Estimates for ideal, clean interfaces

Task: estimate the surrogate r2SCAN+rVV10 result for cubic CdS(100) covered by MnAl(001) (remark: this method failed a lab check: work of separation).
Answer: work of separation 1.9 J/m2

Task: estimate the surrogate r2SCAN+rVV10 result for Pnma IrGe(001) on P4/mbm YB4(100).
Answer: work of separation 2.67 J/m2

Q: What does surrogate r2SCAN+rVV10 give for SrNiF₆(101̄0) covered by CsCl(110)?
A: The work of separation is 0.37 J/m2.

Q: What does surrogate r2SCAN+rVV10 give for SiO₂(001) (I4̄2d) covered by ZrC(100) (remark: this method failed a lab check: work of separation)?
A: The work of separation is 2.93 J/m2.

Q: What does surrogate r2SCAN+rVV10 give for BaCu₂Se₂(100) covered by GaAs(110)?
A: The work of separation is 1.17 J/m2.

Task: estimate the surrogate r2SCAN+rVV10 result for Cu₃TaS₄(110) covered by BiAlO₃(112̄0).
Answer: work of separation 1.17 J/m2

Q: What does surrogate r2SCAN+rVV10 give for P4mm BaTiO3(100) on Fm-3m LiBr(110)?
A: The work of separation is 0.43 J/m2.

Q: What does surrogate r2SCAN+rVV10 give for Pm-3m ZrRu(100) on Fd-3m LaNi2(100)?
A: The work of separation is 3.53 J/m2.

Task: estimate the surrogate r2SCAN+rVV10 result for Cmcm TiSi2(021) on R-3m NaHoS2(0001) (remark: this method failed a lab check: work of separation).
Answer: work of separation 0.37 J/m2

Q: What does surrogate r2SCAN+rVV10 give for LaYO₃(100) covered by LaSF(001)?
A: The work of separation is 1.02 J/m2.

Q: What does surrogate r2SCAN+rVV10 give for TiAl(101) bonded to BeAl₂O₄(100) (remark: this method failed a lab check: a work of adhesion's change between two substrates)?
A: The work of separation is 1.86 J/m2.

Task: estimate the surrogate r2SCAN+rVV10 result for Fm-3m LaBi(100) on R-3 BaSnF6(01-12) (remark: this method failed a lab check: work of separation).
Answer: work of separation 0.84 J/m2

Q: What does surrogate r2SCAN+rVV10 give for Co₂Si(101) covered by Tc(101̄0)?
A: The work of separation is 5.27 J/m2.

Q: What does surrogate r2SCAN+rVV10 give for TiSe(101̄0) covered by Zr₂Si(001)?
A: The work of separation is 2.81 J/m2.

Q: What does surrogate r2SCAN+rVV10 give for ZrSiO₄(100) covered by Fe₃Si(111) (remark: this method failed a lab check: work of separation)?
A: The work of separation is 1.46 J/m2.

Q: What does surrogate r2SCAN+rVV10 give for Mg(0001) on Sc2Si2O7(110) (thortveitite structure) (remark: this method failed a lab check: a work of adhesion's change between two substrates)?
A: The work of separation is 0.64 J/m2.

Q: What does surrogate r2SCAN+rVV10 give for InBr(010) covered by Ti₂GaC(101̄0) (remark: this method failed a lab check: work of separation)?
A: The work of separation is 0.96 J/m2.

Q: What does surrogate r2SCAN+rVV10 give for Fm-3m NiSi2(111) on Im-3m Mo(100)?
A: The work of separation is 4.63 J/m2.

Q: What does surrogate r2SCAN+rVV10 give for YSF(0001) covered by TiW(111) [bcc (111)] (remark: this method failed a lab check: work of separation)?
A: The work of separation is 1.59 J/m2.

Q: What does surrogate r2SCAN+rVV10 give for LaRu₂(111) covered by Cr₃C(010)?
A: The work of separation is 3.77 J/m2.

Task: estimate the surrogate r2SCAN+rVV10 result for RbLaSe₂(112̄0) covered by YPt₂(110) (remark: this method failed a lab check: work of separation).
Answer: work of separation 1.14 J/m2

Q: What does surrogate r2SCAN+rVV10 give for Al(100) covered by Ti₅Se₄(110)?
A: The work of separation is 1.16 J/m2.

Q: What does surrogate r2SCAN+rVV10 give for t-ZrO₂(101) covered by PdHg(101) (remark: this method failed a lab check: work of separation)?
A: The work of separation is 0.68 J/m2.

Task: estimate the surrogate r2SCAN+rVV10 result for rhombohedral LaAlO₃(101̄4) covered by Ti₂AlN(0001) (remark: this method failed a lab check: work of separation).
Answer: work of separation 2.25 J/m2

Q: What does surrogate r2SCAN+rVV10 give for CdSnP₂(100) covered by VN(100) (remark: this method failed a lab check: work of separation)?
A: The work of separation is 0.72 J/m2.

Q: What does surrogate r2SCAN+rVV10 give for InSb(110) covered by K₃AuO(110)?
A: The work of separation is 0.55 J/m2.

Q: What does surrogate r2SCAN+rVV10 give for TiSi₂(021) (Cmcm) covered by NiGe(101)?
A: The work of separation is 2.99 J/m2.

Task: estimate the surrogate r2SCAN+rVV10 result for Immm Li2PdO2(001) on Pnma Bi2S3(100).
Answer: work of separation 0.42 J/m2

Task: estimate the surrogate r2SCAN+rVV10 result for CaO₂H₂(0001) covered by AcOCl(001).
Answer: work of separation 0.17 J/m2

Task: estimate the surrogate r2SCAN+rVV10 result for Immm CsO(011) on Fm-3m MgO(100).
Answer: work of separation 0.17 J/m2

Task: estimate the surrogate r2SCAN+rVV10 result for ZrRu(110) covered by TiSi(001).
Answer: work of separation 3.44 J/m2

Task: estimate the surrogate r2SCAN+rVV10 result for Fm-3m NdS(100) on I4/mcm W2B(211).
Answer: work of separation 2.24 J/m2